Estimates, from a fitted model

Columns: ML-estimated average atomic volume [Å³]; ML-estimated Young's modulus [gigapascals]; ML-estimated bulk modulus [gigapascals]
Pt0.97Te0.03Sn4 = 23.5 90 78
HoMnNO = 12.88 170 133
triclinic NdCuS2ClO6 (P-1) = 15.12 60 47.2
SrCuSbOS2 = 20.2 64 48.2
monoclinic NiBr4H6O5 (C2/c) = 14.72 24 18.4
tetragonal LiLa4MnS8 (I4/mmm) = 22.7 78 66
Gd9Al7Fe2O26 = 10.90 250 194
Rb2AgCrCl6 = 26.6 27 27.3
LiRh2Ge2 (I4/mmm) = 14.78 140 123
K8TiMo6O24 = 16.63 42 32.0
AgO2Y = 16.37 90 116
LuAlH5C5S6N = 17.13 22 16.5
Co0.4Mg2.6V2Si3O12 = 10.15 200 154
NiH6C2S2O6 = 10.52 38 23.9
orthorhombic Nd4Eu2O9 (Pbcn) = 15.47 150 128
Tb0.06Pr0.94SF = 18.23 120 99
C6H4Cl5Ti2S4 = 18.23 17 11.6
ZnSb2NCl14 = 28.7 13 9.8
tetragonal TmVGa5 (P4/mmm) = 17.20 150 95
Ba2Cu(PS4)2 = 25.1 41 34.2
Br4C6H7HfN = 15.81 14 9.8
Eu2Si2NiS7 = 22.1 62 46.9
NiHC5O4 = 14.01 31 23.8
RhH6C4P3 = 12.84 21 13.2
CsLu3F10 = 15.01 90 66
BaLuCdPO6 = 13.62 130 105
CoAlGe = 14.48 180 134
ZnIn2H7NO8 = 9.62 58 50
Sn3Te3SO12 = 15.46 49 33.1
orthorhombic AlCuB (Fdd2) = 10.99 200 161
K3TlCl6 = 29.4 17 15.2
ZnHfSi3O9 = 12.73 170 158